Surrogate-model predictions

Calculations on L12 Ni3Si(110)/monoclinic HgCdO2(100) with ML-estimated r²SCAN+rVV10 (remark: this method failed a lab check: work of separation) yield a work of separation (WoS) of 2.04 J/m².